Hf<sub>2</sub>CdN (No. 194) by ML-r2SCAN -> intrinsic resistivity at 300 K 21.2 μΩ cm
ThCoGa (No. 189) by ML-r2SCAN -> intrinsic resistivity at 300 K 53 μΩ cm
LaPtCu<sub>4</sub> (No. 63) by ML-r2SCAN -> intrinsic resistivity at 300 K 24.4 μΩ cm
BiAgS (No. 198) by ML-r2SCAN -> intrinsic resistivity at 300 K 85 μΩ cm
Sc<sub>6</sub>C<sub>2</sub>S (No. 162) by ML-r2SCAN -> intrinsic resistivity at 300 K 56 μΩ cm
MnCo<sub>3</sub>Al<sub>3</sub> (No. 166) by ML-PBEsol -> intrinsic resistivity at 300 K 17.0 μΩ cm
Hf<sub>12</sub>Nb<sub>3</sub>Cr<sub>8</sub>Te<sub>10</sub> (No. 82) by ML-PBEsol -> intrinsic resistivity at 300 K 126 μΩ cm
Ti<sub>4</sub>VN<sub>2</sub> (No. 74) by ML-r2SCAN -> intrinsic resistivity at 300 K 55 μΩ cm
SrRuFe<sub>3</sub> (No. 107) by ML-r2SCAN -> intrinsic resistivity at 300 K 46 μΩ cm
YbCu<sub>2</sub> (No. 227) by ML-PBEsol+SOC -> intrinsic resistivity at 300 K 11.9 μΩ cm
ZrRhAl<sub>2</sub> (No. 63) by ML-r2SCAN -> intrinsic resistivity at 300 K 29.0 μΩ cm
ordered Hf<sub>0.25</sub>Ti<sub>0.75</sub>Si<sub>0.75</sub>Ge<sub>0.25</sub> (No. 62) by ML-r2SCAN -> intrinsic resistivity at 300 K 27.1 μΩ cm